| compound | symmetry | functional | predicted band gap [eV] |
|---|---|---|---|
| Ba3SnSi2O8 | P-1 | ML-r2SCAN | 3.68 |
| Mn2Si7Sn3Ge12 | C2/m | ML-r2SCAN+rVV10 | 0.00 |